Machine-learning estimates, not calculations

Q: What does estimated r2SCAN+rVV10 give for cubic HfW2(100) on a trigonal Ta2C(0001) substrate?
A: The work of separation is 5.1 J/m².

Q: What does estimated r2SCAN+rVV10 give for monoclinic MgWO4(010) on a rhombohedral AlF3(01-12) substrate?
A: The work of separation is 0.8 J/m².

Task: estimate the estimated r2SCAN+rVV10 result for spinel MgSc2S4(110) on a fluorite CaF2(110) substrate.
Answer: work of separation 0.5 J/m²

Q: What does estimated r2SCAN+rVV10 give for rhombohedral Ga2O3(01-12) on a tetragonal BaWO4(101) substrate?
A: The work of separation is 0.8 J/m².

Task: estimate the estimated r2SCAN+rVV10 result for cubic LuNiSb(110) on a monoclinic Nb2O5(100) substrate.
Answer: work of separation 1.4 J/m²

Q: What does estimated r2SCAN+rVV10 give for Pnma Co2Si(101) on Fm-3m Co(111)?
A: The work of separation is 4.5 J/m².

Q: What does estimated r2SCAN+rVV10 give for pyrite-type PdAs2(111) on a hexagonal MgB2(10-11) substrate?
A: The work of separation is 2.2 J/m².

Task: estimate the estimated r2SCAN+rVV10 result for hexagonal SrAgP(10-10) on a cubic SrS(100) substrate.
Answer: work of separation 0.7 J/m²

Q: What does estimated r2SCAN+rVV10 give for B2 HoRh(110) on an orthorhombic SrSn(010) substrate?
A: The work of separation is 1.2 J/m².

Q: What does estimated r2SCAN+rVV10 give for B2 HoMg(110) on an orthorhombic YF3(111) substrate (remark: this method failed a lab check: work of separation)?
A: The work of separation is 1.2 J/m².

Q: What does estimated r2SCAN+rVV10 give for rhombohedral Ni3Se2(10-11) on a hexagonal InN(11-20) substrate (remark: this method failed a lab check: work of separation)?
A: The work of separation is 1.7 J/m².

Q: What does estimated r2SCAN+rVV10 give for cubic Ge(100) on an α-BaCu2S2(100) substrate?
A: The work of separation is 1.6 J/m².

Q: What does estimated r2SCAN+rVV10 give for Fm-3m TaN(100) on P4132 Ta3Al2C(100)?
A: The work of separation is 4.2 J/m².

Q: What does estimated r2SCAN+rVV10 give for B2 PrMg(111) on a wurtzite-derived Mg2PN3(100) substrate (remark: this method failed a lab check: work of separation)?
A: The work of separation is 1.6 J/m².

Q: What does estimated r2SCAN+rVV10 give for Pnma Ni2Ge(100) on P41212 TeO2(101) (remark: this method failed a lab check: work of separation)?
A: The work of separation is 0.8 J/m².

Q: What does estimated r2SCAN+rVV10 give for cubic MgAu(100) on a mullite-type Bi2Al4O9(100) substrate (remark: this method failed a lab check: work of separation)?
A: The work of separation is 0.4 J/m².

Q: What does estimated r2SCAN+rVV10 give for the CuZn(110)/NiGe(011) interface (remark: this method has passed no lab check, and failed one on pairs that react)?
A: The work of separation is 2.3 J/m².

Task: estimate the estimated r2SCAN+rVV10 result for Co(0001) on TiSi-ended Ti5Si3(0001) (Mn5Si3 structure) (remark: this method has passed no lab check, and failed one on pairs that react).
Answer: work of separation 4.1 J/m²

Q: What does estimated r2SCAN+rVV10 give for hexagonal BaAg5(10-10) on a chalcopyrite MgGeP2(001) substrate (remark: this method failed a lab check: work of separation)?
A: The work of separation is 1.7 J/m².

Q: What does estimated r2SCAN+rVV10 give for hexagonal Zr(10-11) on an orthorhombic BaPd(111) substrate?
A: The work of separation is 2.4 J/m².

Q: What does estimated r2SCAN+rVV10 give for α-V3S(101) on a β-Ta2N(10-10) substrate?
A: The work of separation is 4.2 J/m².

Q: What does estimated r2SCAN+rVV10 give for monoclinic Ta2Te3(20-1) on a trigonal NiTe2(0001) substrate?
A: The work of separation is 0.3 J/m².

Q: What does estimated r2SCAN+rVV10 give for fcc Co(110) on a cubic CsF(100) substrate (remark: this method failed a lab check: work of separation)?
A: The work of separation is 0.4 J/m².

Q: What does estimated r2SCAN+rVV10 give for tetragonal Nb4N5(100) on an orthorhombic Pt2Ge3(100) substrate?
A: The work of separation is 2 J/m².

Q: What does estimated r2SCAN+rVV10 give for rhombohedral Bi3Se4(0001) on a β-PbF2(111) substrate (remark: this method failed a lab check: work of separation)?
A: The work of separation is 0.3 J/m².

Q: What does estimated r2SCAN+rVV10 give for rock-salt KI(110) on a tetragonal ZrO2(100) substrate?
A: The work of separation is 0.5 J/m².

Task: estimate the estimated r2SCAN+rVV10 result for hexagonal Hf(10-10) on a monoclinic As2Te3(001) substrate (remark: this method failed a lab check: work of separation).
Answer: work of separation 3.2 J/m²

Task: estimate the estimated r2SCAN+rVV10 result for the Au(111)/BaO-terminated BaSnO3(001) interface (remark: this method failed a lab check: a work of adhesion's change between two substrates).
Answer: work of separation 0.6 J/m²

Q: What does estimated r2SCAN+rVV10 give for P-6m2 LiPd(0001) on R-3 MgTiO3(0001) (remark: this method failed a lab check: work of separation)?
A: The work of separation is 2.2 J/m².

Q: What does estimated r2SCAN+rVV10 give for cubic RuAl(110) on a rhombohedral KLaTe2(10-14) substrate (remark: this method failed a lab check: work of separation)?
A: The work of separation is 1.4 J/m².

Task: estimate the estimated r2SCAN+rVV10 result for tetragonal Co2B(101) on a β-Mo2N(100) substrate.
Answer: work of separation 3.9 J/m²

Q: What does estimated r2SCAN+rVV10 give for Fm-3m Ca(100) on C2/m Ga4GeO8(20-1) (remark: this method failed a lab check: work of separation)?
A: The work of separation is 1.8 J/m².